ML-r2SCAN gives InAlP2(001) contacted by Rh2Ge an interface energy of 0.46 J/m². ML-r2SCAN gives ZnTe(001) contacted by ErSi an interface energy of -0.08 J/m². ML-r2SCAN predicts that ScPd2Ga on AlGaSb2(001) has an interface energy of 0.44 J/m². ML-r2SCAN gives InAlAs2(110) contacted by Er an interface energy of -2.94 J/m². ML-r2SCAN gives AlGaN2(000-1) contacted by ErAu2 an interface energy of 1.32 J/m². ML-r2SCAN gives Ti2Pd3 on β-Ga2O3(-201) an interface energy of -1.74 J/m². ML-r2SCAN gives F-terminated diamond(110) contacted by TiZn3 an interface energy of -3.67 J/m². ML-r2SCAN gives Ge(110) contacted by NbNi3 an interface energy of 0.69 J/m².